* amorphous Si82Sr9La9 oxynitride with 26% N: ML-r2SCAN meta-GGA (remark: a learned potential made the glass) predicted gap with tail states 3.48 eV
* a-Ge₂₇Sb₁₇Te₁₂Se₄₄: ML-HSE06 hybrid DFT (remark: a learned potential made the glass) predicted gap without tail states 1.74 eV
* a-Ge₁₀As₂₇Te₁₁S₅₂: ML-HSE06 hybrid DFT (remark: a learned potential made the glass) predicted gap without tail states 2.41 eV
* amorphous Te84Ta11Ti5 oxide: ML-HSE06 hybrid DFT (remark: a learned potential made the glass) predicted gap with tail states 3.36 eV
* amorphous 78.2SiO₂·11.7Al₂O₃·10.1TiO₂: ML-r2SCAN meta-GGA (remark: a learned potential made the glass) predicted gap with tail states 3.31 eV
* a-Si₀.₈₂Sc₀.₁₈O₁.₃₈₉N₀.₃₄₇: ML-HSE06 hybrid DFT (remark: a learned potential made the glass) predicted gap with tail states 4.56 eV
* a-Ge₄₀Si₈Sb₂₀Se₃₂: ML-HSE06 hybrid DFT (remark: a learned potential made the glass) predicted gap without tail states 1.49 eV
* a-Si₀.₆₉Sr₀.₃₁O₁.₄₇₂N₀.₁₄₆: ML-HSE06 hybrid DFT (remark: a learned potential made the glass) predicted gap with tail states 4.69 eV